Estimates, from a fitted model

# ML-estimated volume per atom [Å^3]; ML-estimated bulk modulus K [GPa]; ML-estimated enthalpy of formation ΔH_f [eV/atom]; ML-estimated Debye temperature Θ_D [K]
Dy4GaAsS9 | 21.3 69 -1.71 288
ordered CaZr0.5Ti0.5SiO5 | 12.08 121 -3.38 578
LiTeH2NO3 | 11.57 27.3 -1.06 298
orthorhombic CaVCoP2O9 (Pnma, No. 62) | 11.72 85 -2.60 514
K2Gd2MgSi4O12F2 | 13.71 90 -3.35 458
monoclinic LaSbS4 (C2/c, No. 15) | 25.1 43.7 -1.16 240
RbMn0.3Sr1.7Ta3S10 | 24.3 37.0 -1.43 215
Hf5H7C7I4N4 | 16.86 28.9 -0.69 212
Cs4Tm2Ga2P2S13 | 27.6 23.6 -1.36 200
ScCuSe2 | 20.8 64 -1.27 254
RbCaH6N3 | 11.88 23.9 -0.49 344
Ni2H10C12S2O11 | 10.73 20.4 -0.60 325
PrHg2 | 24.8 62 -0.56 171
HoGePt | 18.89 137 -1.16 267
rhombohedral K8Si6PbO18 (R-3m, No. 166) | 15.80 46.9 -2.63 366
AgH8Re3SeCl2 | 13.03 30.8 -0.23 200
Hf5Au3 | 19.91 147 -0.46 245
LaB2Co3 (P6/mmm) | 11.84 184 -0.41 558
Rb2CdPtCl6 | 27.8 24.4 -1.48 169
tetragonal YbBi2O4F (P4/mmm, No. 123) | 14.71 90 -2.36 289
Sr3Nb2NiO9 | 12.63 151 -2.98 471
TlSrBe2B2O6F | 11.90 73 -2.81 402
Rb4Ti2PSe4F9 | 21.4 21.1 -2.57 196
CaNd2O4 | 15.04 113 -3.58 401
La2V4SeO14 | 13.81 76 -2.65 341
PbS0.98O0.02 | 26.0 54 -0.51 188
Ce0.8La0.2N | 16.65 128 -1.73 371
SrZnSi3O8 | 13.37 85 -3.06 467
ZrYbS3 | 21.5 71 -2.05 295
BaSnGeO5 | 14.57 95 -2.39 378
cubic Sr2YSbO6 (Fm-3m, No. 225) | 14.07 145 -3.03 483
EuCa2SbO6 | 13.22 142 -2.95 465